| compound | method | γ_int [J m-2] |
|---|---|---|
| interface between IrSn and Ge (111) | ML-r2SCAN meta-GGA | 0.42 |
| Ti3Ga on Si(111), with segregated La | ML-r2SCAN meta-GGA | -0.10 |
| ErZn12 on Si(001), with segregated Ba | ML-r2SCAN meta-GGA | 0.83 |
| TaNi2Ga on ZnO(10-10) | ML-r2SCAN meta-GGA | 0.72 |
| ErH2 on ZnTe(110) | ML-r2SCAN meta-GGA | 0.07 |
| RhTe on ZnO(0001) | ML-r2SCAN meta-GGA | 1.06 |
| interface between HfH₂ and 3C-SiC (110) | ML-r2SCAN meta-GGA | 2.19 |
| interface between ZrNi₂Ga and H-terminated diamond (100) | ML-r2SCAN meta-GGA | 1.60 |
| interface between ZrIr₂ and 4H-SiC (0001) | ML-r2SCAN meta-GGA | 1.21 |
| interface between ZrRu and Si (111), with segregated F | ML-r2SCAN meta-GGA | -0.64 |
| interface between Ni and α-Ga₂O₃ (0001) | ML-r2SCAN meta-GGA | 2.04 |
| interface between Mg₂Cu and Ge (111) | ML-r2SCAN meta-GGA | 0.39 |
| TiRu on AlP(001) | ML-r2SCAN meta-GGA | 1.24 |
| Eu on H-terminated diamond(110) | ML-r2SCAN meta-GGA | -0.38 |
| interface between TaIr₃ and CdZnTe₂ (001) | ML-r2SCAN meta-GGA | 1.53 |
| interface between ScGa₂ and In₂AsP (001) | ML-r2SCAN meta-GGA | 0.11 |